Estimated by a model fitted to DFT

P63mc CuI(10-10) on P63/mmc WS2(0001) was studied in ML-r²SCAN+rVV10, where its work of separation equals 0.21 J/m².

Pt(111) on Zr-terminated ZrB2(0001) was studied in ML-r²SCAN+rVV10 (remark: this method has passed no lab check, and failed one on pairs that react), where its work of separation equals 6.05 J/m².

BaGeF6(10-10) covered by ZnP2(001) was studied in ML-r²SCAN+rVV10, where its work of separation equals 0.4 J/m².

Within ML-r²SCAN+rVV10, SnSb2Te4(0001) covered by Cu2O(111) is found to have a work of separation of 0.64 J/m².

Within ML-r²SCAN+rVV10, C2/c Cu6Sn5(100) on Fm-3m VH2(110) is found to have a work of separation of 1.76 J/m².

Nb6C5(11-1) covered by Ti2AlC(0001) was studied in ML-r²SCAN+rVV10, where its work of separation equals 4.04 J/m².

In2Ge2O7(010) covered by LaVO4(011) was studied in ML-r²SCAN+rVV10, where its work of separation equals 1.24 J/m².

Ni2B(211) covered by NiSi(001) was studied in ML-r²SCAN+rVV10, where its work of separation equals 3.86 J/m².

Within ML-r²SCAN+rVV10, NbTe4(111) covered by YPt2(111) is found to have a work of separation of 2.48 J/m².

Within ML-r²SCAN+rVV10, F-43m BeS(111)B on R-3m RbHoO2(0001) is found to have a work of separation of 0.35 J/m².

Within ML-r²SCAN+rVV10, P21/m TiS3(001) on Pbca HfO2(001) is found to have a work of separation of 0.31 J/m².

Sr(111) on PbWO4(001) was studied in ML-r²SCAN+rVV10 (remark: this method failed a lab check: a work of adhesion's change between two substrates), where its work of separation equals 1.17 J/m².